1. ordered Rb₀.₃₇₅K₀.₆₂₅Cl (R-3m): ML-r²SCAN+rVV10 hole mass 4 m_e